Estimates from a network trained on simulations for real and hypothetical materials

- Na6RaF8 in Fm-3m: ML-r2SCAN+rVV10 hole mass 6 m_e
- ordered Cs₀.₅Rb₀.₅NbGeS₅ in C2/c: ML-r2SCAN+rVV10 mean lattice thermal conductivity with one isotope of each element at 300 K by the Boltzmann equation in r2SCAN 0.6 W/(m K)
- ordered Ba₀.₅Sr₁.₅Si in Pmc2₁, N substituting for Si: ML-HSE06 hybrid DFT (remark: further charges may be stable) transition level above valence band (+1/0) 0.5 eV
- amorphous Hf-Mg-O-N (cation ratio Hf:Mg = 69:31, N/(N+O) = 0.13): ML-r2SCAN+rVV10 (remark: a learned potential made the glass) formation energy -3.3 eV/atom
- amorphous silicon hafnium oxide (Si₀.₉Hf₀.₁O₂): ML-r2SCAN with HSE06's shift (remark: a learned potential made the glass; this method failed a lab check) predicted Tauc gap 6.7 eV
- KAcCr2O8 in I-4, neutral K vacancy, K-rich: ML-r2SCAN meta-GGA formation energy 6.3 eV
- Hf3TiC4 in R-3m, (01-18) surface: ML-r2SCAN meta-GGA adsorption energy of S by r2SCAN -1.6 eV
- amorphous ZnInMgOx (Zn:In:Mg = 49:44:7): ML-r2SCAN+rVV10 (remark: a learned potential made the glass) density 6.1 g/cm³
- CuPd(110) on HfO2(001) (tetragonal zirconia structure): ML-r2SCAN+rVV10 with HSE06 band edges electron barrier 2.1 eV
- Ni₃Sn₄(100) [C2/m]/InGaN₂(010) [Pmc2₁] [wurtzite (10-10)] interface: ML-r2SCAN+rVV10 with HSE06 band edges (remark: this method failed a lab check) electron barrier 0.2 eV
- amorphous Ba70Si30 oxynitride with 17% N: ML-r2SCAN+rVV10 (remark: a learned potential made the glass) density 5.0 g/cm³
- film of titanium nitride (001) on alumina(0001) (corundum type): ML-r2SCAN+rVV10 with HSE06 band edges electron barrier 3.7 eV
- Dy₂Ir₃Al in R3̄m, Dy and Ir on each other's sites, charge: 0: ML-r2SCAN meta-GGA energy to exchange two nearby atoms 3.3 eV
- MoO₃ (molybdenum trioxide) in R3c, (112̄0)-oriented surface: ML-r2SCAN+U ionization energy 8.4 eV
- AuMnO₄ in R3̄m: ML-r2SCAN meta-GGA predicted band gap 0.8 eV
- Ti₅Ge₃ contact to Ga₂AsSb(110): ML-r2SCAN meta-GGA interface energy 0.7 J/m²
- RhPtIn in P-62m: ML-r2SCAN meta-GGA predicted band gap 0.0 eV
- CuCrTaS4 in Imma: ML-r2SCAN+rVV10 plasma frequency 2.1 eV
- P4/mmm TiAl(001) on Pnnm PtGe2(101): ML-r2SCAN+rVV10 (remark: this method failed a lab check) work of separation 4.2 J/m²
- amorphous In–Se–S (16 at.% In, 74 at.% Se and 10 at.% S): ML-r2SCAN with HSE06's shift (remark: a learned potential made the glass; this method failed a lab check) predicted Tauc gap 1.3 eV
- HfSiS/ML phosphorene: ML-r2SCAN+rVV10 with HSE06 band edges (remark: this method failed a lab check) electron barrier 0.8 eV
- C₅H₄OS₃ in P2₁/c: ML-r2SCAN+rVV10 mean electron effective mass 4 m_e
- Ba₂RhRuO₆ in C2/m, (1 1 0)-oriented surface: an ML model of the study of adsorption in HSE06 (starting from r2SCAN's structures) adsorption energy of CH3 by HSE06 0.2 eV
- two-layer MnSb₂Se₄ slab: ML-r2SCAN+rVV10 (remark: this method failed a lab check) work of separation 0.31 J/m²
- β-AlIn0.25Ga0.75O3/β-Al1.5In0.25Ga0.25O3 on β-Al0.5Ga1.5O3(001): an ML model of a dielectric-dependent hybrid + SOC (remark: this method failed a lab check) hole barrier from the first layer into the second 0.2 eV
- LaIr₂ contact to gallium nitride (101̄0): ML-r2SCAN with HSE06 band edges (remark: this method failed a lab check) electron barrier 1.5 eV
- MgTiO₃ (magnesium titanate) in R3̄, Li substituting for Mg: ML-r2SCAN with HSE06 band edges (remark: further charges may be stable) transition level above valence band (0/-1) 1.0 eV
- BiLaTeO₆ in P3̄1c: ML-r2SCAN+rVV10 mean lattice thermal conductivity with one isotope of each element at 300 K by the Boltzmann equation in r2SCAN 2.8 W/(m K)
- amorphous SiScYAlOx (Si:Sc:Y:Al = 41:23:22:14): ML-r2SCAN meta-GGA (remark: a learned potential made the glass) formation energy -3.3 eV/atom
- Li₂MnGeO₄ in Pmn2₁: ML-r2SCAN+rVV10 mean electron effective mass 0.5 m_e
- ordered Zr₄TaAl₀.₇₅Ga₂.₂₅ in I4/mcm, (1 1 6)-oriented surface: ML-r2SCAN meta-GGA surface energy 2.0 J/m2
- InAs/In0.1875Ga0.8125As0.8125P0.1875 on InAs(001): ML-HSE06 + SOC (remark: this method failed a lab check) hole barrier from the first layer into the second -0.2 eV